# Learned estimates of DFT results for possibly hypothetical materials (not calculations)

According to ML-r2SCAN+rVV10, MgSc2S4 (110)/cubic C (111), lattice match 2 (remark: this method failed a lab check) has a work of separation of 1.8 J/m².